Estimates for ideal, clean interfaces

Q: What does ML-estimated r2SCAN+rVV10 give for GeS(100) [Pnma] with a NbRu(110) [P4/mmm] overlayer (remark: this method failed a lab check: work of separation)?
A: The ideal work of separation (W_sep) is 2.27 J/m².

Task: estimate the ML-estimated r2SCAN+rVV10 result for Zn(0001) [P63/mmc] with a Co(111) [Fm-3m] overlayer.
Answer: ideal work of separation (W_sep) 3.02 J/m²

Q: What does ML-estimated r2SCAN+rVV10 give for NbP(001) [I41md] with a Fe3Al2Si4(010) [Cmcm] overlayer?
A: The ideal work of separation (W_sep) is 3.66 J/m².

Task: estimate the ML-estimated r2SCAN+rVV10 result for I-42m Cu2ZnSiTe4(001) on C2/m SrBi2O4(100).
Answer: ideal work of separation (W_sep) 0.38 J/m²

Q: What does ML-estimated r2SCAN+rVV10 give for Si(100) [Fd-3m] with a LaCuO2(01-12) [R-3m] overlayer?
A: The ideal work of separation (W_sep) is 1.91 J/m².

Q: What does ML-estimated r2SCAN+rVV10 give for AlF3(01-12) [R-3c] with a W5Si3(100) [I4/mcm] overlayer (remark: this method failed a lab check: work of separation)?
A: The ideal work of separation (W_sep) is 0.69 J/m².

Task: estimate the ML-estimated r2SCAN+rVV10 result for Os(10-11) [P63/mmc] with a TaAs(103) [I41md] overlayer.
Answer: ideal work of separation (W_sep) 3.81 J/m²

Task: estimate the ML-estimated r2SCAN+rVV10 result for TaC(100) [Fm-3m] with a NbB(111) [Cmcm] overlayer.
Answer: ideal work of separation (W_sep) 3.06 J/m²

Task: estimate the ML-estimated r2SCAN+rVV10 result for CsPbF3(100) [Pm-3m] with a LiCoO2(0001) [R-3m] overlayer.
Answer: ideal work of separation (W_sep) 0.97 J/m²

Task: estimate the ML-estimated r2SCAN+rVV10 result for MgTa2O6(100) [P42/mnm] with a MoC(10-10) [P-6m2] overlayer (remark: this method failed a lab check: work of separation).
Answer: ideal work of separation (W_sep) 0.82 J/m²

Task: estimate the ML-estimated r2SCAN+rVV10 result for CdP2(110) [Pna21] with a CoPt(100) [P4/mmm] overlayer (remark: this method failed a lab check: work of separation).
Answer: ideal work of separation (W_sep) 2.31 J/m²

Task: estimate the ML-estimated r2SCAN+rVV10 result for CoSn(20-21) [P6/mmm] with a ZrW2(111) [Fd-3m] overlayer.
Answer: ideal work of separation (W_sep) 4.22 J/m²